Task: estimate the ML-DD-RSH-CAM with spin-orbit coupling result for Al₃ScLu₂O₉ [P1̄].
Answer: predicted VBM–CBM gap 8.3 eV

Task: estimate the ML-r2SCAN result for GaZnCd₂Ge₂As₅S [P1].
Answer: optical dielectric constant calculated with r2SCAN 12

Task: estimate the ML-r2SCAN result for a PdIn contact to ZnO(0001̄).
Answer: specific interfacial energy 1.1 J m⁻²

Task: estimate the ML-r2SCAN result for Nd₆N₃Te₄Cl [Pnma].
Answer: effective hole mass 0.8 m_e

Q: What does ML-r2SCAN give for AlAu₃Sc₃ [Cmcm]?
A: The predicted VBM–CBM gap is 0.0 eV.

Task: estimate the ML-PBEsol result for CsTc2O6 [Fd-3m].
Answer: enthalpy of formation -1.7 eV atom⁻¹

Q: What does ML-PBEsol give for RuFeY₂C₂ [P4₂/mcm]?
A: The predicted VBM–CBM gap is 0.0 eV.

Q: What does ML-r2SCAN with HSE06 band edges give for Mg on Al's site in AlF3 [Cmcm] (in the growth that favours it most) (remark: further charges may be stable)?
A: The defect formation energy at mid-gap is -0.8 eV.

Q: What does ML-r2SCAN+rVV10 give for a (111)-oriented surface of La₂Sr₃ [Im3̄]?
A: The E_vac − E_F is 2.9 eV.

Q: What does ML-r2SCAN give for a (110)-oriented surface of AuSb₂As [P4mm]?
A: The E_vac − E_F is 4.4 eV.

Task: estimate the ML-r2SCAN+U result for a (001)-oriented surface of DyRb₂Si₇O₁₀ [P1̄] (from the bulk band edges) (remark: 4f levels left out).
Answer: valence band maximum below the vacuum level 3.4 eV

Task: estimate the ML-r2SCAN with HSE06's shift result for amorphous Se91Co9 oxynitride with 77% N (remark: a learned potential made the glass; this method failed a lab check).
Answer: predicted E_g (Tauc) 2.6 eV

Q: What does ML-r2SCAN give for K3Mg3Sn2GeAs3 [P21/m]?
A: The ε_s is 14.

Q: What does ML-r2SCAN give for a (112̄6)-oriented surface of AlRu₄Yb₃ [R3̄m]?
A: The surface energy per unit area is 1.5 J m⁻².

Q: What does ML-r2SCAN give for RuMgSr₂O₆ [I4/m]?
A: The predicted VBM–CBM gap is 0.0 eV.

Task: estimate the ML-r2SCAN result for a-ZrO₂ covered by largely disordered CaMo (remark: a learned potential made the glass; this method failed a lab check).
Answer: effective workfunction Φ_eff 3.5 eV